{"formula": "In5AsS4", "sg": "No. 71", "xc": "ML-r²SCAN", "room-temperature resistivity [μΩ·cm]": 30.4}
{"formula": "monolayer ZrS3 on PdBi2", "xc": "ML-r2SCAN+rVV10 with HSE06 band edges", "remark": "this method failed a lab check", "Schottky barrier height for electrons [eV]": 0.06}
{"formula": "melt-quenched amorphous Ge0.16Te0.69Se0.15", "xc": "ML-r2SCAN with HSE06's shift", "remark": "a learned potential made the glass; this method failed a lab check", "estimated optical band gap (Tauc) [eV]": 0.69}
{"formula": "melt-quenched amorphous Hf0.59Te0.41O2", "xc": "ML-r2SCAN+rVV10", "remark": "a learned potential made the glass", "formation energy per atom [eV/atom]": -2.63}
{"formula": "Ba2NiS3", "sg": "No. 15", "case": "(10-1) face", "xc": "an ML model of the study of adsorption in HSE06+D4 (starting from r2SCAN's structures)", "adsorption energy ΔE_Cl calculated with HSE06+D4 [eV]": -0.45}
{"formula": "CaMn4In8", "sg": "No. 139", "xc": "ML-r²SCAN", "Drude plasma energy ħΩ_p [eV]": 3.26}
{"formula": "melt-quenched amorphous Sn0.19Se0.81", "xc": "ML-r2SCAN with HSE06's shift", "remark": "a learned potential made the glass; this method failed a lab check", "estimated optical band gap (Tauc) [eV]": 1.28}
{"formula": "chalcopyrite BeSnP2", "case": "interstitial H", "xc": "an ML model of the study of a defect (r2SCAN, against HSE06's band edges)", "remark": "further charges may be stable", "energy of formation of the defect with the Fermi energy at the gap centre, in the growth limit that favours it [eV]": 1.75}
{"formula": "Na3InP2", "sg": "P21/c", "xc": "ML-r²SCAN", "low-frequency dielectric constant": 15.5}
{"formula": "Mg2ZrTi9C4N8", "sg": "No. 221", "xc": "ML-r2SCAN, quasi-harmonic to first order", "r²SCAN orientation-averaged coefficient of linear thermal expansion at 300 K [ppm/°C]": 7.7}
{"formula": "Ni3Al2", "sg": "P4/mmm", "xc": "ML-r²SCAN", "K_0 [GPa]": 186}
{"formula": "Sc3TaMn8", "sg": "No. 1", "case": "(001) face", "xc": "ML-r²SCAN", "work function [eV]": 3.47}